Please note that all values here are machine-learned estimates of the indicated method's results, not actual calculations or measurements. Some random noise has been added.

Density functional theory with ML-predicted HSE06 puts the pair binding energy (energy cost of separating the pair) for neutral pair from neutral constituents for the (Pd_i + F_i) complex in beta-gallium sesquioxide at about 3.3 eV.
With exchange and correlation described by ML-predicted HSE06, the binding energy (positive if they attract) (between neutral defects) for the nitrogen-nitrogen pair (N_Si–N_i) in zincblende Si0.5Ge0.5 (F-43m, long-range-ordered alloy) is 1.5 eV.
The ML-predicted r2SCAN value of the work of separation (relaxed separated slabs minus the joined interface, per unit area, with the impurity on its preferred side) for gold(111) bonded to hafnium nitride (110) (rock salt structure) with Cl impurities at 7.6e14 cm⁻² in between (remark: not checked against measurements) is about 0.1 J/m².
The ML-predicted r2SCAN functional places the interfacial work of separation (both surfaces relaxed, impurity retained by the one that binds it more strongly) for the iridium(111)/osmium diboride (110) (ruthenium diboride structure) boundary decorated with 4.5e14 atoms/cm² of Mn (remark: not checked against measurements) at 3.9 J/m².
In the ML-predicted HSE06 description of an added Zr atom on top of the layer in the first coordination shell of the Nb adatom in 1L molybdenum ditelluride, the pair stabilization energy (energy saved by combining two neutral defects into a neutral complex) is 0.14 eV.
The table lists the ML-predicted r2SCAN work of separation after relaxation for titanium(0001) deposited over O at 11.3 atoms per nm² on WC-terminated ditungsten carbide (110) (ζ-Fe2N structure) (remark: not checked against measurements) as about 3.81 J/m².
